Task: estimate the ML-DFT (r2SCAN) result for NaLaInSbO6 in #7.
Answer: mean lattice thermal conductivity with one isotope of each element at 300 K by the Boltzmann equation in r2SCAN 3.3 W/(m K)

Task: estimate the ML-r2SCAN+rVV10 result for caesium sulfide in #225 (300 K).
Answer: isotopically pure lattice thermal conductivity 1.81 W/(m K)

Task: estimate the ML-r2SCAN+U result for InCr(SbO3)2 in P42/mnm (at 300 K).
Answer: isotopically pure lattice thermal conductivity 6.2 W/(m K)

Q: What does ML-r2SCAN+rVV10 give for FrCsS in #62 (300 K)?
A: The isotopically pure lattice thermal conductivity is 0.52 W/(m K).

Task: estimate the ML-r2SCAN+rVV10 result for ordered Ag2Cd0.5Zn0.5ZrS4 in #111.
Answer: mean lattice thermal conductivity with one isotope of each element at 300 K by the Boltzmann equation in r2SCAN 0.67 W/(m K)

Task: estimate the ML-r2SCAN+rVV10 result for ordered W0.25Mo0.75Se0.5S1.5 in #187 (300 K).
Answer: isotopically pure lattice thermal conductivity 86 W/(m K)

Q: What does ML-r2SCAN+rVV10 give for BeGa2Te4 in I-4 (at 300 K)?
A: The isotopically pure lattice thermal conductivity is 8.1 W/(m K).

Task: estimate the ML-DFT (r2SCAN) result for ordered Cs2SnBr1.5Cl4.5 in #35 (temperature: 300).
Answer: mean lattice thermal conductivity with one isotope of each element at 300 K by the Boltzmann equation in r2SCAN 0.33 W/(m K)

Task: estimate the ML-r2SCAN+U result for MnTiV4O14 in #147 (300 K).
Answer: isotopically pure lattice thermal conductivity 2.98 W/(m K)

Q: What does ML-DFT (r2SCAN) give for Na2Ga2SiS6 in #43 (300 K)?
A: The isotopically pure lattice thermal conductivity is 0.73 W/(m K).

Q: What does ML-DFT (r2SCAN) give for Gd2Ta2Bi2N4O5 in #1 (300 K)?
A: The isotopically pure lattice thermal conductivity is 2.98 W/(m K).

Q: What does ML-DFT (r2SCAN) give for Tb(SH)S in #11?
A: The mean lattice thermal conductivity with one isotope of each element at 300 K by the Boltzmann equation in r2SCAN is 3.5 W/(m K).

Task: estimate the ML-r2SCAN+U+rVV10 result for CdSn3F8 in #166 (300 K).
Answer: isotopically pure lattice thermal conductivity 1.07 W/(m K)

Q: What does ML-r2SCAN+U give for La6Gd9Al5O30 in #160 (300 K)?
A: The isotopically pure lattice thermal conductivity is 1.97 W/(m K).

Task: estimate the ML-r2SCAN+rVV10 result for Bi2MnHfS6 in Pmn21.
Answer: mean lattice thermal conductivity with one isotope of each element at 300 K by the Boltzmann equation in r2SCAN 1.20 W/(m K)

Task: estimate the ML-DFT (r2SCAN) result for CsYMo2O8 in #49 (300 K).
Answer: isotopically pure lattice thermal conductivity 1.22 W/(m K)